Surrogate-model predictions

Crystal; Functional; Remark; Result
Pt(111)/cubic CsPbBr3(110) stack; estimated r2SCAN+rVV10; this method failed a lab check: work of separation; ideal work of separation (W_sep) 0.86 J/m^2
Pm-3m HoTl(110) on Ia-3 Dy2O3(110); estimated r2SCAN+rVV10; this method failed a lab check: work of separation; ideal work of separation (W_sep) 1.98 J/m^2
SrPd5(10-10)/Pd7Se2(10-1) stack; estimated r2SCAN+rVV10; -; ideal work of separation (W_sep) 2.77 J/m^2
I4/m Ti4O5(100) on P-6m2 MoP(10-10); estimated r2SCAN+rVV10; -; ideal work of separation (W_sep) 2.69 J/m^2
TiAl3(101)/PbO(100) stack; estimated r2SCAN+rVV10; this method failed a lab check: work of separation; ideal work of separation (W_sep) 0.83 J/m^2
MgO(110)–Au(111) interface; estimated r2SCAN+rVV10; this method failed a lab check: a work of adhesion's change between two substrates; separation work 1.3 J/m^2
CuAl2(211)/Sb(0001) stack; estimated r2SCAN+rVV10; -; ideal work of separation (W_sep) 0.88 J/m^2
TiGe2(010)/zinc-blende BN(100) stack; estimated r2SCAN+rVV10; this method failed a lab check: work of separation; ideal work of separation (W_sep) 2.37 J/m^2
Pm-3m Sr3BiN(110) on Fd-3m C(100); estimated r2SCAN+rVV10; -; ideal work of separation (W_sep) 1.38 J/m^2
OsB2(210)–La(111) interface; estimated r2SCAN+rVV10; this method has passed no lab check, and failed one on pairs that react; separation work 3.2 J/m^2
Fm-3m Cu(100) on P63/mmc Tc(10-11); estimated r2SCAN+rVV10; -; ideal work of separation (W_sep) 4.15 J/m^2
hexagonal Co(10-10)/CuNbO3(110) stack; estimated r2SCAN+rVV10; this method failed a lab check: work of separation; ideal work of separation (W_sep) 1.52 J/m^2
hexagonal La(0001)/Ir2P(110) stack; estimated r2SCAN+rVV10; -; ideal work of separation (W_sep) 3.75 J/m^2
Co2FeSi(110)/HfC(100) stack; estimated r2SCAN+rVV10; -; ideal work of separation (W_sep) 3.36 J/m^2
Fd-3m YIr2(110) on Pm-3n Nb3Pt(110); estimated r2SCAN+rVV10; -; ideal work of separation (W_sep) 5.77 J/m^2
t-HfO2(001)/B(01-12) stack; estimated r2SCAN+rVV10; -; ideal work of separation (W_sep) 3.01 J/m^2